A fitted model's guesses for materials that may not exist:

Formula  Space group  Theory  Remark  Result
film of cubic CuCl (110) on scheelite-type CaWO₄ (101), fit 2  -  ML-r2SCAN+rVV10 with HSE06 band edges  -  valence-band offset (CuCl minus CaWO₄) 2.5 eV
O4 Pb1 Zn2  P4₁22  ML-DFT (r2SCAN)  -  effective mass of holes 3.2 m0
La₃Au on a-HfO₂  -  ML-DFT (r2SCAN)  a learned potential made the glass  W_sep (unrelaxed) 3.1 J/m^2
melt-quenched amorphous Al₀.₈₂Mg₀.₁₈O₁.₄₁  -  ML-DFT (r2SCAN)  a learned potential made the glass  DC dielectric constant 9
a-Hf₀.₇Ge₀.₃O₂ deposited on GaN  -  ML-r2SCAN with hybrid band edges  a learned potential made the glass; this method failed a lab check  conduction-band offset (Hf₀.₇Ge₀.₃O₂ minus GaN) 1.8 eV
(112̄0) Fe16 Mn1 Zn8 Zr7 surface  R3m  ML-DFT (r2SCAN)  -  surface energy σ 2.0 J/m^2
Al6 Au2 Ga2 Sc1  C2  ML-DFT (r2SCAN)  -  K0 98 GPa
melt-quenched amorphous B₀.₅₉P₀.₃₁Si₀.₁O₁.₈₆  -  ML-r2SCAN+rVV10  a learned potential made the glass  formation energy per atom -2.5 eV/atom